Estimates, from a fitted model

Each compound, then its ML-estimated average volume per atom [Å³]
ZnHI (P4/nmm), 24.8
ErNbO4, 12.15
NaTa2.5Nb0.5O8 (Ibam), 11.40
Dy2InSn2, 25.6
La6SmFe3NiO16, 13.24
GdCrGe4 (Pbam), 17.92
Rb3Mg2I7, 40.5
Na3PrAl2O6, 13.23